Machine-learning estimates, not calculations

Vacancy-assisted diffusion of substitutional tungsten on ruthenium sites in ruthenium metal (Ru) was studied in surrogate r2SCAN meta-GGA, where its migration barrier equals 2.49 eV.
Within ML-predicted HSE06 hybrid DFT, vacancy-assisted diffusion of substitutional chlorine on oxygen sites in zircon-type ZrSiO4 (q = +1) is found to have a migration barrier of 4.22 eV.
Migration of the cobalt interstitial in aluminum arsenide (AlAs) (q = +3) was studied in ML-estimated HSE06 hybrid DFT, where its migration barrier equals 1.23 eV.
Migration of the antimony interstitial in diamond-cubic carbon (q = +1) was studied in ML-predicted r2SCAN meta-GGA, where its migration barrier equals 5.34 eV.
Within ML-HSE06 hybrid DFT, migration of the niobium interstitial in β-gallia (q = +4) is found to have a migration barrier of 1.4 eV.
Within ML-predicted HSE06 hybrid DFT, As migration by the interstitial mechanism in ZnTe in F-43m (zinc-blende, charge +3) is found to have a migration barrier of 1.14 eV.
Within ML-r2SCAN meta-GGA, vacancy-assisted diffusion of substitutional lithium on aluminum sites in aluminum (Al) is found to have a migration barrier of 0.76 eV.
Migration of the boron interstitial in ordered crystalline IGZO (q = -1) was studied in estimated HSE06 hybrid DFT, where its migration barrier equals 1.66 eV.
Within estimated r2SCAN meta-GGA, vacancy-assisted diffusion of substitutional arsenic on selenium sites in zinc(II) selenide (ZnSe) (q = +1) is found to have a migration barrier of 1.67 eV.
Vacancy-assisted diffusion of substitutional tellurium on oxygen sites in monoclinic hafnium dioxide (q = +2) was studied in ML-predicted r2SCAN meta-GGA, where its migration barrier equals 3.07 eV.
Migration of the boron interstitial in α-quartz germanium oxide (q = +1) was studied in surrogate r2SCAN meta-GGA, where its migration barrier equals 1.48 eV.
Within ML-predicted r2SCAN meta-GGA, vacancy-assisted diffusion of substitutional gallium on fluorine sites in fluorite-type calcium fluoride (q = -1) is found to have a migration barrier of 2.45 eV.
Within ML-r2SCAN meta-GGA, migration of the palladium interstitial in anatase titania (q = +3) is found to have a migration barrier of 1.21 eV.
Migration of the hydrogen interstitial in zinc-blende boron arsenide (q = +1) was studied in ML-r2SCAN meta-GGA, where its migration barrier equals 0.64 eV.
Within surrogate HSE06 hybrid DFT, migration of the bromine interstitial in zinc-blende ZnS (q = -1) is found to have a migration barrier of 0.63 eV.
Migration of the chlorine interstitial in 3C-silicon carbide (q = +3) was studied in estimated HSE06 hybrid DFT, where its migration barrier equals 2.5 eV.
Migration of the lithium interstitial in ordered zinc-blende InGaAs2 (q = +1) was studied in ML-r2SCAN meta-GGA, where its migration barrier equals 0.47 eV.
Migration of the tantalum interstitial in cuprite dicopper oxide (q = +1) was studied in surrogate r2SCAN meta-GGA, where its migration barrier equals 0.81 eV.
Vacancy-assisted diffusion of substitutional chlorine on arsenic sites in gallium(III) arsenide (GaAs) (q = +1) was studied in surrogate r2SCAN meta-GGA, where its migration barrier equals 2.6 eV.
Within ML-predicted r2SCAN meta-GGA, Zr migration by the interstitial mechanism in GaN in P63mc (wurtzite, charge +4) is found to have a migration barrier of 1.69 eV.
Within ML-estimated HSE06 hybrid DFT, Na migration by the interstitial mechanism in ZrO2 in P21/c (monoclinic, charge +1) is found to have a migration barrier of 2.29 eV.
Migration of the gallium interstitial in orthorhombic yttrium trifluoride (q = +1) was studied in surrogate r2SCAN meta-GGA, where its migration barrier equals 1.05 eV.
Within estimated HSE06 hybrid DFT, migration of the gold interstitial in ordered ferroelectric HZO (q = +1) is found to have a migration barrier of 1.18 eV.
Within ML-predicted r2SCAN meta-GGA, Se migration by the vacancy mechanism in BN in P63/mmc (hexagonal, on N's site, paired with a vacancy of N, charge 0) is found to have a migration barrier of 5.83 eV.
Migration of the chromium interstitial in cadmium telluride (CdTe) (q = +2) was studied in ML-estimated r2SCAN meta-GGA, where its migration barrier equals 0.61 eV.
Within ML-HSE06 hybrid DFT, vacancy-assisted diffusion of substitutional arsenic on oxygen sites in zinc(II) oxide (ZnO) (q = +1) is found to have a migration barrier of 2.26 eV.
Within surrogate r2SCAN meta-GGA, migration of the cobalt interstitial in magnesia (MgO) (q = +2) is found to have a migration barrier of 0.58 eV.
Migration of the platinum interstitial in indium(III) phosphide (InP) (q = 0) was studied in surrogate r2SCAN meta-GGA, where its migration barrier equals 0.73 eV.
Within estimated HSE06 hybrid DFT, Ag migration by the interstitial mechanism in Al2O3 in C2/m (θ-phase, charge +2) is found to have a migration barrier of 0.57 eV.
Vacancy-assisted diffusion of substitutional strontium on scandium sites in bixbyite scandium(III) oxide (q = -4) was studied in estimated r2SCAN meta-GGA, where its migration barrier equals 2.81 eV.
Vacancy-assisted diffusion of substitutional tungsten on nitrogen sites in WC-type tantalum mononitride was studied in ML-r2SCAN meta-GGA, where its migration barrier equals 4.78 eV.
Within estimated HSE06 hybrid DFT, vacancy-assisted diffusion of substitutional zirconium on silicon sites in silicon (Si) (q = +2) is found to have a migration barrier of 2.23 eV.